Output of a DFT surrogate for possibly hypothetical materials (not calculations)

With ML-DFT-HSE06, we obtain for melt-quenched amorphous Ge0.21Te0.04Se0.47S0.28 (remark: a learned potential made the glass) an estimated gap without tail states of 2.53 eV.